Predictions of a model fitted to DFT for materials that may not exist (not calculations):

an ML model of the study of adsorption in HSE06 (starting from r2SCAN's structures) run on La3InO6 (lanthanum indium oxide) (Pcca, No. 54), (011) surface plane finished: OH adsorption energy (HSE06) = 0.97 eV
ML-r2SCAN+D3 run on amorphous Ga0.1As0.44Se0.09S0.37 (remark: a learned potential made the glass) finished: predicted band gap excluding tail states = 1.63 eV
ML-r²SCAN run on TaFe17Si10 (Cmmm) finished: bulk modulus = 204 GPa
ML-r²SCAN run on Ti9Nb3Co3Ni intermetallic (P-3, No. 147), paired Co-on-Ti and Ti-on-Co antisites, charge: 0 finished: formation energy of a pair of neighbouring anti-site defects = 0.72 eV
ML-r²SCAN run on SrRh2Zn3 intermetallic (P6/mmm, No. 191) finished: predicted band gap = 0.00 eV
ML-r²SCAN run on NbAsS5 (P-1, No. 2) (remark: without LO-TO splitting) finished: highest optical phonon frequency at Γ = 498 cm-1
ML-r²SCAN run on Ru5Ir intermetallic (Cmmm, No. 65), (010) surface plane finished: surface formation energy = 3.00 J/m²
ML-r²SCAN run on Ba2NiAlN3 (barium nickel aluminum nitride) (Pbca, No. 61) finished: electron band mass = 2.9 m_0